# Learned estimates of DFT results for real and hypothetical materials

When IrNiTi4 [P4/mmm] is calculated with ML-r²SCAN, the estimated energy band gap is 0.0 eV.
When Al2PtOs3YHfBa [Pmmn] is calculated with ML-GGA-PBEsol, the estimated energy band gap is 0.0 eV.
When CoZn4Ag3La2 [P4/mmm] is calculated with ML-r²SCAN, the estimated energy band gap is 0.0 eV.
When GaWYO6 [P2/c] is calculated with ML-r²SCAN, the estimated energy band gap is 3.5 eV.
When W2Sr2N5 [C2/m] is calculated with ML-r²SCAN+rVV10, the estimated energy band gap is 0.0 eV.
We ran ML-r²SCAN on NiTe3 [P2/m] and found that its estimated energy band gap is 0.0 eV.
We ran ML-r²SCAN on Pr2GeS [R-3m] (remark: 4f levels left out) and found that its estimated energy band gap is 0.0 eV.
When CrAs3Se6 [C2] is calculated with ML-r²SCAN+rVV10, the estimated energy band gap is 0.9 eV.
We ran ML-r²SCAN on Ga5MnSc3 [Amm2] and found that its estimated energy band gap is 0.0 eV.
We ran ML-r²SCAN+rVV10 on C13H14N2O2S [P21] and found that its estimated energy band gap is 3.5 eV.
When Ti6C4P [Cmcm] is calculated with ML-r²SCAN, the estimated energy band gap is 0.0 eV.
We ran ML-r²SCAN on Ni6SbS [R-3m] and found that its estimated energy band gap is 0.0 eV.